Values estimated by a neural network for real and hypothetical materials

1. C4H8MgN2O8S (P-1): ML-r2SCAN+rVV10 hole DOS mass m_dh 12.8 m₀
2. CuH7C3N6O2 (P-1): ML-r2SCAN+rVV10 hole DOS mass m_dh 8.0 m₀
3. Y2O5As (Pnnm): ML-DFT-r2SCAN hole DOS mass m_dh 7.3 m₀
4. calcium indium arsenide (Ca3In2As4) (C2/c): ML-r2SCAN+rVV10 hole DOS mass m_dh 0.320 m₀
5. cesium thallium fluoride (Cs4TlF5) (I4): ML-DFT-r2SCAN hole DOS mass m_dh 7.0 m₀
6. HgCu2O3 (Fdd2): ML-DFT-r2SCAN hole DOS mass m_dh 5.7 m₀
7. MnAs2O6 (P63/mcm): ML-DFT-r2SCAN hole DOS mass m_dh 16.3 m₀
8. C11H16O5 (P-1): ML-r2SCAN+rVV10 hole DOS mass m_dh 10.0 m₀
9. PbBi8Ge5O24 (I-4): ML-DFT-r2SCAN hole DOS mass m_dh 7.5 m₀
10. GeSe (R3m): ML-r2SCAN+rVV10 hole DOS mass m_dh 0.90 m₀
11. (C2H10B2)(C4H2O4) (P-1): ML-r2SCAN+rVV10 hole DOS mass m_dh 8.0 m₀
12. Cs3AgO8 (I-42m): ML-DFT-r2SCAN hole DOS mass m_dh 12.7 m₀